K3AcU2O9 (space group #164) was studied in ML-r2SCANh, where its total (electronic + ionic) dielectric constant equals 16.4.
ZrPdGe (space group #216) was studied in ML-r2SCAN, where its predicted energy gap equals 0.81 eV.
Fe3AuC(10-11) (space group #166) was studied in ML-r2SCAN, where its DFT-r2SCAN adsorption energy of atomic oxygen equals -0.27 eV.
Within ML-r2SCAN, Nb2In7N(11-26) (space group #166) is found to have a WF of 4.01 eV.
Within ML-HSE06, Mn vacancy in Co2MnO6 (space group Cmce) (remark: further charges may be stable) is found to have a charge-state transition level (0/-1) referenced to the VBM of 1.57 eV.
Within ML-r2SCAN+rVV10 with HSE06 band edges, tetragonal ZnSnAs2 (100) contacted by fcc Ag (100) (remark: this method failed a lab check) is found to have an electron injection barrier of 0.32 eV.
melt-quenched amorphous La23.9Si13.4O62.7 was studied in ML-r2SCAN+rVV10 (remark: a learned potential made the glass), where its formation energy relative to the pure elements equals -3.53 eV/atom.
The (011) surface of SrLaAuSe2S (space group Cmcm) (from the bulk band edges) was studied in ML-r2SCAN+rVV10, where its ionization potential equals 5.72 eV.
ScTi2B6 (space group #166) was studied in ML-r2SCAN, quasi-harmonic to first order, where its r2SCAN-calculated average linear thermal expansivity at room temperature equals 5.4 ppm/°C.
melt-quenched amorphous In29.6Si4.5W2.3Sn1.1O62.5 was studied in ML-r2SCAN+rVV10 (remark: a learned potential made the glass), where its Young's modulus equals 98 GPa.
Within ML-r2SCAN+rVV10 with HSE06 band edges, orthorhombic PtF4 (100)/cubic BP (100), lattice match 4 is found to have a hole barrier from the film into the substrate of -1.07 eV.
Within ML-r2SCAN+rVV10 with HSE06 band edges, tetragonal CaHI (001) contacted by CrB-type NiB (010) (remark: this method failed a lab check) is found to have an electron injection barrier of 1.59 eV.